These calculated values have been blurred a little, so none is exact.

The approximate r2SCAN segregation energy (from the interior of Si) for the Si0.5Ge0.5/Si(110) interface containing Li interstitials (sheet concentration of 1.19×10¹⁴ atoms/cm²) (remark: the alloy is an ordered stand-in) is -0.13 eV.
Q: What is the approximate r2SCAN segregation energy (from the interior of Si0.75Ge0.25) for the Si0.75Ge0.25/Si(110) interface containing H interstitials (sheet concentration of 1.19×10¹⁴ atoms/cm²) (remark: the alloy is an ordered stand-in)? A: about -0.1 eV.
For reference, the approximate r2SCAN segregation energy (from the interior of Si0.25Ge0.75) for aluminum replacing germanium or silicon at the interface between the Ge layer and the Si0.25Ge0.75(001) substrate (sheet concentration of 0.79×10¹⁴ atoms/cm²) (remark: the alloy is an ordered stand-in) is -0.14 eV.
For the segregation energy (from the interior of Si) for Na as an interstitial at the interface of Si0.5Ge0.5 on Si(111) (1.95×10¹⁴ per cm²) (remark: the alloy is an ordered stand-in), the approximate HSE06 value is -0.15 eV.
The segregation energy (from the interior of In0.5Ga0.5P) obtained with approximate r2SCAN for Be replacing Ga or In at the interface of In0.5Ga0.5P grown on GaAs(001) (sheet concentration of 0.78×10¹⁴ atoms/cm²) is about -0.1 eV.
